## Np2N3H (C2/m, No. 12)
ML-HSE06 results
predicted band-gap energy: 1.3 eV

## ZrPbSiO5 (P2/m, No. 10)
ML-HSE06 results
predicted band-gap energy: 4.7 eV

## ordered Sn0.75Ge0.25Te (R3m, No. 160)
ML-GW (G0W0 from HSE06) results
predicted band-gap energy: 0.4 eV

## TaBaKS4 (R3, No. 146)
ML-HSE06 results
predicted band-gap energy: 3.4 eV

## Ag3ReO4Te (Cc)
ML-HSE06 results
predicted band-gap energy: 1.9 eV

## C12H11N3O (P21, No. 4)
ML-HSE06 results
predicted band-gap energy: 3.7 eV

## AgNiLaSi2 (I-42d, No. 122)
ML-HSE06 results
predicted band-gap energy: 0.0 eV

## Y3ScS6 (R3)
ML-HSE06 results
predicted band-gap energy: 3.2 eV

## SrFe2BiRuO8 (P-1)
ML-DD-RSH-CAM with spin-orbit coupling results
predicted band-gap energy: 2.2 eV

## Sr2AlSb3 (P-4m2)
ML-HSE06 results
predicted band-gap energy: 0.0 eV

## Ba4V2O21S6 (Fdd2, No. 43)
ML-HSE06 results
predicted band-gap energy: 3.5 eV

## W4Mo8Cu9Ca3O48 (P1, No. 1)
ML-HSE06 results
predicted band-gap energy: 3.5 eV

## TcSn2O6 (P-31m, No. 162)
ML-HSE06 results
predicted band-gap energy: 2.8 eV

## Nb6SrCs2Br18 (R-3, No. 148)
ML-HSE06 results
predicted band-gap energy: 1.5 eV

## ScYTe2Se2 (C2/c, No. 15)
ML-HSE06 results
predicted band-gap energy: 1.0 eV

## Rh15ScNi8O32 (P-1, No. 2)
ML-HSE06 results
predicted band-gap energy: 2.6 eV

## InK2I3F2 (C2/m, No. 12)
ML-HSE06 results
predicted band-gap energy: 3.1 eV

## V2CuO5 (Pnma, No. 62)
ML-HSE06 results
predicted band-gap energy: 1.6 eV

## C5H5NCl2 (P21/m, No. 11)
ML-HSE06 results
predicted band-gap energy: 3.7 eV

## Y6C2Se3Mn (C2/m, No. 12)
ML-HSE06 results
predicted band-gap energy: 0.0 eV

## MgTl2Fe2Ru2F14 (P212121)
ML-HSE06 results
predicted band-gap energy: 2.7 eV

## C6H14O (C2/m, No. 12)
ML-HSE06 results
predicted band-gap energy: 7.1 eV

## Sr2Gd2Cu2Te4PbSe3 (Cmcm, No. 63)
ML-HSE06 results
predicted band-gap energy: 1.5 eV

## PdAs2O2F4 (C2/m)
ML-HSE06+D3 results
predicted band-gap energy: 3.1 eV